Estimated by a model fitted to DFT

| Crystal | Method | Remark | Work of separation [J/m²] |
|---|---|---|---|
| rhombohedral NiS (10-11)/MAX-phase Zr$_{2}$InN (0001) | ML-predicted r²SCAN+rVV10 | - | 4 |
| rhombohedral HgIn (10-14)/rutile RuO$_{2}$ (110) | ML-predicted r²SCAN+rVV10 | - | 1.6 |
| rock salt-type ZrN (001) covered by Au (001) | ML-predicted r²SCAN+rVV10 | this method has passed no lab check, and failed one on pairs that react | 2.4 |
| cubic PbSe (100)/cubic TiNiSn (110) | ML-predicted r²SCAN+rVV10 | - | 1.5 |
| Mg-terminated aluminium diboride-type MgB$_{2}$ (0001) covered by Sb (0001) | ML-predicted r²SCAN+rVV10 | this method has passed no lab check, and failed one on pairs that react | 0.9 |
| Pnma MoGe2(100) on Pm-3m SmRh(100) | ML-predicted r²SCAN+rVV10 | - | 3.8 |
| HfO$_{2}$ (101) (tetragonal zirconia type) covered by Au (111) | ML-predicted r²SCAN+rVV10 | this method failed a lab check: a work of adhesion's change between two substrates | 0.7 |
| tetragonal WB (112)/cubic CuI (100) | ML-predicted r²SCAN+rVV10 | this method failed a lab check: work of separation | 1.2 |
| hexagonal Cd (10-10)/orthorhombic SrZrO$_{3}$ (010) | ML-predicted r²SCAN+rVV10 | this method failed a lab check: work of separation | 0.8 |
| trigonal Zr$_{5}$Te$_{6}$ (10-11)/tetragonal Ba$_{2}$ZrO$_{4}$ (001) | ML-predicted r²SCAN+rVV10 | this method failed a lab check: work of separation | 0.5 |
| Nb(110) on B-ended YB2(0001) (aluminium diboride structure) | ML-predicted r²SCAN+rVV10 | this method has passed no lab check, and failed one on pairs that react | 6.4 |
| B2 VTc (100)/hexagonal Hf$_{2}$S (10-12) | ML-predicted r²SCAN+rVV10 | - | 4.3 |
| orthorhombic Pd$_{3}$S (111)/hexagonal Ru (0001) | ML-predicted r²SCAN+rVV10 | - | 3.4 |
| hexagonal MoSe$_{2}$ (0001)/perovskite KMgH$_{3}$ (100) | ML-predicted r²SCAN+rVV10 | - | 0.2 |
| tetragonal HfSiS (001)/orthorhombic Nb$_{3}$B$_{4}$ (001) | ML-predicted r²SCAN+rVV10 | - | 2.3 |
| cubic LaPb$_{3}$ (110)/cubic NiAl (111) | ML-predicted r²SCAN+rVV10 | - | 2.2 |